PtO2 (platinic oxide) [No. 164] was studied in ML-r²SCAN+rVV10, where its mean linear CTE at 300 K equals 7 ppm/K. YB6 (yttrium hexaboride) [No. 221] was studied in ML-r²SCAN, quasi-harmonic to first order, where its mean linear thermal expansion coefficient at 300 K from r2SCAN equals 6 ppm/K. Within ML-r²SCAN, BaNb2O6 (barium metaniobate) [No. 60] is found to have a mean linear CTE at 300 K of 9 ppm/K. ScMn6Ge6 [No. 191] was studied in ML-r²SCAN, quasi-harmonic to first order, where its mean linear thermal expansion coefficient at 300 K from r2SCAN equals 12 ppm/K. Within ML-r²SCAN, quasi-harmonic to first order, RaScOF3 [No. 14] is found to have a mean linear thermal expansion coefficient at 300 K from r2SCAN of 16 ppm/K. Y3MgPd2 [No. 123] was studied in ML-r²SCAN, quasi-harmonic to first order, where its mean linear thermal expansion coefficient at 300 K from r2SCAN equals 13 ppm/K. Within ML-r²SCAN, quasi-harmonic to first order, CeHf21Sb8As6 [No. 2] is found to have a mean linear thermal expansion coefficient at 300 K from r2SCAN of 9 ppm/K. Hf4Ti12Fe7Mo8N21 [No. 119] was studied in ML-r²SCAN, where its mean linear CTE at 300 K equals 6 ppm/K. Within ML-r²SCAN, ScAc7N8 [No. 146] is found to have a mean linear CTE at 300 K of 9 ppm/K. Within ML-r²SCAN, MgSiAs2 [I-42d] is found to have a mean linear CTE at 300 K of 5 ppm/K. TaGa2PO8 [No. 2] was studied in ML-r²SCAN, quasi-harmonic to first order, where its mean linear thermal expansion coefficient at 300 K from r2SCAN equals 5 ppm/K. Within ML-r²SCAN, Tb3CuSiSe7 [No. 173] is found to have a mean linear CTE at 300 K of 12 ppm/K. W3Al [No. 194] was studied in ML-r²SCAN, where its mean linear CTE at 300 K equals 5 ppm/K. BaNb2Pd3PbS11 [Pc] was studied in ML-r²SCAN+rVV10, where its mean linear CTE at 300 K equals 11 ppm/K. Within ML-r²SCAN+rVV10, La6TeO7 [I-43d] is found to have a mean linear CTE at 300 K of 11 ppm/K. Ca2GePIr2 [P2/m] was studied in ML-r²SCAN, quasi-harmonic to first order, where its mean linear thermal expansion coefficient at 300 K from r2SCAN equals 10 ppm/K. Within ML-r²SCAN, DyMoC2 [No. 62] is found to have a mean linear CTE at 300 K of 7 ppm/K. Within ML-r²SCAN+rVV10, quasi-harmonic to first order, Ca3La6In2Te2O2 [Cm] is found to have a mean linear thermal expansion coefficient at 300 K from r2SCAN of 12 ppm/K. C7H8AgN3O4 [No. 10] was studied in ML-r²SCAN, quasi-harmonic to first order, where its mean linear thermal expansion coefficient at 300 K from r2SCAN equals 20 ppm/K. Within ML-r²SCAN, Si2N [No. 136] is found to have a mean linear CTE at 300 K of 4 ppm/K. Within ML-r²SCAN, La2MnAuN [P4/mmm] is found to have a mean linear CTE at 300 K of 10 ppm/K. Within ML-r²SCAN, Sc5Pt4Cu [No. 123] is found to have a mean linear CTE at 300 K of 12 ppm/K. CePt2Si2 [P4/nmm] was studied in ML-r²SCAN, quasi-harmonic to first order, where its mean linear thermal expansion coefficient at 300 K from r2SCAN equals 10 ppm/K. Within ML-r²SCAN+rVV10, quasi-harmonic to first order, Lu4TiN5 [Immm] is found to have a mean linear thermal expansion coefficient at 300 K from r2SCAN of 8 ppm/K.